Estimated by a model fitted to DFT

At the ML-estimated HSE06 level, the C_Hf-Mo_Hf pair in monoclinic HfO2 in P21/c shows a binding energy for all-neutral constituents of 0.46 eV.

At the ML-predicted r2SCAN level, interstitial Ta atoms with charge +3 in ZnSe (zinc-blende) shows an activation energy for migration of 1.34 eV.

At the ML-predicted HSE06 level, Zn substituting for Ga adjacent to La occupying one Ga site in wurtzite GaN in P63mc shows a pair binding energy (La_Ga(0) + Zn_Ga(0) → La_Ga–Zn_Ga(0)) of 0.56 eV.

At the ML-HSE06 level, a nearest-neighbor pair of an extra, interstitial K atom and Cu replacing a Si atom in low quartz (SiO2) shows a binding energy (positive if they attract) (between neutral defects) of 7.92 eV.

According to ML-HSE06, manganese in place of one zinc atom next to tin at a zinc site in wurtzite ZnO in P63mc (remark: shallow levels aren't counted) has a +2/+1 thermodynamic level (from VBM) of 2.22 eV.

At the ML-HSE06 level, Sn at a site normally held by Si adjacent to one C atom in place of a host N atom in sinoite (Si2N2O) (remark: shallow levels aren't counted) shows a position of the -1/-3 level above the VBM of 5.71 eV.

At the ML-HSE06 level, the first-neighbour pair formed by Cu at an interstitial site and the As_B substitutional defect in h-BN in P63/mmc (remark: shallow levels aren't counted) shows a +1/0 thermodynamic level (from VBM) of 3.38 eV.

According to ML-estimated HSE06, substitutional Re on the Ge site immediately neighbouring one O atom in an interstitial position in diamond-cubic Ge in Fd-3m has a complex binding energy with E_F at mid-gap of 0.46 eV.